Machine-learning estimates, not calculations

* I4/mcm Mo2B(001) on P42/nmc HfO2(001): estimated r2SCAN+rVV10 (remark: this method failed a lab check: work of separation) work of separation W<sub>sep</sub> 2.15 J/m²
* Cu<sub>2</sub>SnTe<sub>3</sub>(121) (Imm2)/molybdenum mononitride (11-20) (P6<sub>3</sub>mc) stack: estimated r2SCAN+rVV10 work of separation W<sub>sep</sub> 1.93 J/m²
* Fm-3m TbN(100) on I4/mmm Sr4P2O(001): estimated r2SCAN+rVV10 work of separation W<sub>sep</sub> 0.78 J/m²
* SrTl(111) (Pm-3m)/niobium ditelluride (20-1) (C2/m) stack: estimated r2SCAN+rVV10 work of separation W<sub>sep</sub> 1.2 J/m²
* iron diphosphide (101) (Pnnm)/Cs<sub>2</sub>Se<sub>3</sub>(010) (Cmc2<sub>1</sub>) stack: estimated r2SCAN+rVV10 work of separation W<sub>sep</sub> 0.58 J/m²
* Nb<sub>3</sub>Te(110) (Pm-3n)/barium hexafluorosilicate (10-10) (R-3m) stack: estimated r2SCAN+rVV10 (remark: this method failed a lab check: work of separation) work of separation W<sub>sep</sub> 0.41 J/m²
* R-3m KNdS2(0001) on Fm-3m MgO(100): estimated r2SCAN+rVV10 work of separation W<sub>sep</sub> 0.22 J/m²
* Cmcm CaAg(001) on Pm-3m SrTl(111): estimated r2SCAN+rVV10 work of separation W<sub>sep</sub> 1.33 J/m²
* R-3m ScAlCO(01-12) on Fm-3m CaO(100): estimated r2SCAN+rVV10 work of separation W<sub>sep</sub> 1.47 J/m²
* Rh(001) on VC(110) (rock salt structure): estimated r2SCAN+rVV10 (remark: this method has passed no lab check, and failed one on pairs that react) work of separation W<sub>sep</sub> 5.25 J/m²
* magnesium fluoride (100) (P4<sub>2</sub>/mnm)/potassium magnesium fluoride (100) (Pm-3m) stack: estimated r2SCAN+rVV10 work of separation W<sub>sep</sub> 0.55 J/m²
* P63/mmc Lu(10-10) on Fm-3m YSe(100): estimated r2SCAN+rVV10 work of separation W<sub>sep</sub> 1.55 J/m²